Estimates for ideal, clean interfaces

With estimated r²SCAN+rVV10, we obtain for a Cmcm BaPd(111)/P4/mbm Nb$_3$Si$_2$(111) junction a work of separation W$_{sep}$ of 2.14 J m⁻².
With estimated r²SCAN+rVV10, we obtain for P-6m2 NbN(10-10) on Pm-3n W(111) a work of separation W$_{sep}$ of 4.09 J m⁻².
With estimated r²SCAN+rVV10, we obtain for an Im$\bar{3}$m Ta(100)/Pm$\bar{3}$m MgAu(111) junction a work of separation W$_{sep}$ of 3.19 J m⁻².
With estimated r²SCAN+rVV10, we obtain for a W(110)/Ni$_2$B(101) stack (remark: this method has passed no lab check, and failed one on pairs that react) a work of separation W$_{sep}$ of 5.09 J m⁻².